Properties predicted by machine learning for materials that may not exist.

Mg16Zr9Bi4Au3 (#12) was studied in ML-DFT-r2SCAN, where its ρ0 × λ equals 37.8 ×10⁻¹⁶ Ω m².
Li4NiO5 (#186) was studied in ML-DFT-r2SCAN, where its real part of the refractive index equals 2.35.